{"compound": "triclinic Ag1 F1 H12 N16 O2 Te1", "space_group": "P-1", "method": "ML-HSE", "predicted least direct gap with spin-orbit coupling [eV]": 3.76}
{"compound": "monoclinic Cs3 K1 S8 Te2", "space_group": "C2/c", "method": "ML-r2SCAN+rVV10", "predicted least direct gap with spin-orbit coupling [eV]": 1.85}